# Properties predicted by machine learning for real and hypothetical materials

[ML-r2SCAN] a-HfO2 with a crystalline WAlN2 overlayer (remark: a learned potential made the glass): unrelaxed work of separation = 2.88 J/m²
[ML-HSE06 + SOC] interface of gallium antimonide with InxAl1−xAs (x = 0.8125), (001) orientation, at the in-plane lattice constant of InP (remark: this method failed a lab check): hole barrier from the first layer into the second = 0.87 eV
[ML-r2SCAN] amorphous SiO2/HfO2 with a mixed-oxide dipole layer (75% Ac, 25% Ag) (remark: a learned potential made the glass; this method failed a lab check; the HfO2 is largely crystalline): threshold shift = -0.802 V
[ML-r2SCAN] Cd2Si3Se7S [No. 131]: electronic permittivity by r2SCAN = 5.04
[ML-PBEsol] (331) AlTiOs2 surface [No. 225]: surface energy = 3.14 J/m2
[ML-r2SCAN] NbB2 on InAlP2(110): interface energy = 1.21 J/m²
[an ML model of a dielectric-dependent hybrid + SOC] interface of BaxPb1−xHfO3 (x = 0.5) with calcium stannate, (001) orientation, at the in-plane lattice constant of PbSn0.75Ti0.25O3 (remark: this method failed a lab check): hole barrier from the first layer into the second = 1.17 eV
[ML-r2SCAN] (301) NiCo8 surface [No. 139]: work function = 5.02 eV